ML-r²SCAN predicts that VO2F in C2/c (at 300 K) has a C$_{V}$ of 2.56 MJ/(m³ K).

ML-r²SCAN predicts that Nd$_{4}$MnOSe$_{6}$ in R3, No. 146 (at a temperature of 300 K) has a C$_{V}$ of 1.65 MJ/(m³ K).

ML-r²SCAN predicts that Rb$_{2}$LiAl$_{3}$F$_{12}$ in P2$_{1}$/m, No. 11 (at a temperature of 300 K) has a C$_{V}$ of 2.55 MJ/(m³ K).

ML-r²SCAN gives AgGaCr$_{4}$S$_{8}$ in F$\bar{4}$3m, No. 216 (at a temperature of 300 K) a C$_{V}$ of 1.98 MJ/(m³ K).

ML-r2SCAN+U predicts that Cu2WTcO6 in R-3 (at 300 K) has a C$_{V}$ of 2.99 MJ/(m³ K).

ML-r²SCAN predicts that Zn$_{2}$Ge$_{2}$AsP$_{3}$ in C2, No. 5 (at a temperature of 300 K) has a C$_{V}$ of 1.80 MJ/(m³ K).

ML-r2SCAN+U gives Gd$_{2}$FeRuO$_{7}$ in Imma, No. 74 (at a temperature of 300 K) a C$_{V}$ of 2.71 MJ/(m³ K).

ML-r2SCAN+rVV10 predicts that Al$_{2}$Te$_{2}$S in Imm2, No. 44 (at a temperature of 300 K) has a C$_{V}$ of 1.30 MJ/(m³ K).